Throughout this document, values are a machine-learned model's estimates of what the named functional would produce, not calculations or measurements. Some random noise has been added.

What does estimated r2SCAN give for the segregation energy (dopant energy at the best interface site minus that inside the semiconductor) of one B atom in an interstitial position at the junction of Ag and Ge(110) (remark: an idealized interface)? -2.0 eV.
Our estimated r2SCAN estimate of the interfacial dopant segregation energy for an interface between amorphous Dy2O3 and SiGe(001) containing C at a site normally held by Si (remark: an idealized interface; a learned potential made the glass) is -1.2 eV.
According to estimated r2SCAN, the best-site segregation energy (interface minus semiconductor interior) for P substituting for Si at the junction of ZrW2 and Si(110) (remark: an idealized interface) equals about -1.3 eV.
Checked the estimated r2SCAN interface segregation energy (referenced to the dopant inside the semiconductor, negative if the best interface site attracts it) for the Fe interstitial at the buried interface of amorphous HfO2-covered Si(001) (remark: an idealized interface; a learned potential made the glass) and got about -0.2 eV.
The estimated r2SCAN data give the energy of segregation (dopant at the optimal interface site minus dopant in the semiconductor) for one In atom in place of a host Si atom located at the Si(001)/amorphous Tb2O3 boundary (remark: an idealized interface; a learned potential made the glass) as about -0.1 eV.
If you need the bulk-to-interface transfer energy (dopant energy at the best interface site minus that in the semiconductor) for interstitial Ru placed at the PtIn2-on-Si(001) interface (remark: an idealized interface), estimated r2SCAN gives -2.4 eV.
The best-site segregation energy for a single Ti interstitial at the interface of Si(110) with an overlayer of Rh2Sb (remark: an idealized interface), according to estimated r2SCAN, is about -2.9 eV.
For an interstitial Zr atom sitting between the Er film and the Si(001) surface (remark: an idealized interface), we find the estimated r2SCAN interfacial segregation energy (energy at the preferred interface site, taking the semiconductor interior as zero) to be -1.5 eV.
Evaluating the dopant segregation energy for the Au/Si(111) interface with C on the Si sublattice (remark: an idealized interface) with estimated r2SCAN gives about -0.4 eV.
Within estimated r2SCAN, the interface segregation energy (referenced to the dopant inside the semiconductor, negative if the best interface site attracts it) for the Ti interstitial at the plane of contact between HfGe (FeB type) and Si(001) (remark: an idealized interface) comes to -3.6 eV.
Within the estimated r2SCAN approximation, the segregation energy (minimum dopant energy over interface sites minus its energy within the semiconductor) for one O atom in an interstitial position in the interfacial region of AuGa2 (fluorite type)/SiGe(001) (remark: an idealized interface) takes the value -0.9 eV.
Method: estimated r2SCAN; property: interfacial segregation energy; structure: Sc at an interstitial site at the boundary between Ge(110) and a film of Ir2Si (Co2Si type) (remark: an idealized interface); value: -2.7 eV.
Property: segregation energy (dopant energy at the best interface site minus that inside the semiconductor); system: As on the Si sublattice at the buried interface of Pt-covered SiGe(001) (remark: an idealized interface); estimated r2SCAN value: -0.9 eV.
